Hf6Pd5(001) in Immm by ML-r2SCAN -> specific surface energy 1.65 J m⁻²
PrLi2 in P63/mmc by ML-PBEsol + SOC -> intrinsic resistivity at 300 K 107 μΩ cm
Si(111) with a La3Se4 overlayer, with Au segregation by ML-r2SCAN with HSE06 band edges (remark: this method failed a lab check) -> Schottky barrier height for electrons 0.29 eV
CoPd5Ni4 in P4/mmm by ML-r2SCAN -> ΔHf 0.03 eV atom⁻¹
Er2TeS2 in P2_1/c by ML-r2SCAN -> εs 18.0
Si(110) with an YIn3 overlayer, with S segregation by ML-r2SCAN -> interface energy 0.32 J m⁻²
melt-quenched amorphous Hf0.79Al0.21O1.402N0.329 by ML-r2SCAN (remark: a learned potential made the glass) -> static relative permittivity εr 19.2
β-(Al0.375Ga0.625)2O3–β-BiLuO3 heterointerface grown on β-Al1.5Ga0.5O3(010) by an ML model of a dielectric-dependent hybrid + SOC (remark: this method failed a lab check) -> Ec(β-BiLuO3) - Ec(β-Al0.75Ga1.25O3) -0.86 eV
LaAl0.75Sc0.25O3/SrHfO3 on SrTiO3(001) by an ML model of a dielectric-dependent hybrid + SOC (remark: this method failed a lab check) -> Ev(LaAl0.75Sc0.25O3) - Ev(SrHfO3) 0.44 eV
TiTaW6 in P4/mmm by ML-r2SCAN+rVV10 -> bulk modulus K 280 GPa
Na2CdTe2(100) in Cmc2_1 by an ML model of the study of adsorption in HSE06+D4 (starting from r2SCAN+rVV10's structures) -> oxygen adsorption energy E_ads at the HSE06-D4 level 1.70 eV
HgNp3O7 in Pnma, neutral point defect V_Hg, Hg-rich limit by ML-r2SCAN+U -> formation energy 0.81 eV
BiTaO4 in Pnna, P on O's site by an ML model of the study of a defect (r2SCAN, against HSE06's band edges) (remark: further charges may be stable) -> ΔHf of the defect at EF = E_VBM + Eg/2 in its most favorable growth limit 3.67 eV
Mn3NbO8 in Cmc2_1 by ML-HSE06 -> electronic part of the relative permittivity (εel) 5.95
melt-quenched amorphous 45CaO–28SiO2–27SrO (mol%) by ML-r2SCAN (remark: a learned potential made the glass) -> static relative permittivity εr 11.3
melt-quenched amorphous 57.5SiO2–25La2O3–17.5TiO2 (mol%) by ML-r2SCAN with HSE06's shift (remark: a learned potential made the glass; this method failed a lab check) -> predicted Tauc-plot optical bandgap 4.65 eV
AlW4Se8 in F-43m by ML-r2SCAN -> modulus of rigidity (G) 51 GPa
ThCu4Au8 in I4/mmm, (118) surface by ML-RPBE -> DFT-RPBE adsorption energy E_ads of H -0.07 eV
BaGa2O4 in Imma, O vacancy migration, ion charge: -2, path: the easiest by ML-r2SCAN+U on a learned potential's paths -> E_mig 0.54 eV
amorphous S30As11Ga59 by ML-r2SCAN+rVV10 (remark: a learned potential made the glass) -> energy of formation ΔEf -0.35 eV atom⁻¹
AlPSb (Sb fraction 0.6875)–In0.25Al0.75As0.5Sb0.5 heterointerface grown on InP(001) by ML-HSE06 + SOC (remark: this method failed a lab check) -> Ec(In0.25Al0.75As0.5Sb0.5) - Ec(AlP0.3125Sb0.6875) 0.19 eV
La3ONTe2 in Pnma by ML-r2SCAN+U -> direction-averaged coefficient of linear thermal expansion (CLTE) at room temperature 11.3 10⁻⁶/K
LiEr4InTe3S5 in Pmn2_1 by ML-HSE06 (remark: 4f levels left out) -> predicted band gap 2.03 eV
CaSn(110) in Pm-3m by ML-r2SCAN -> r²SCAN ΔE_ads(H) -0.17 eV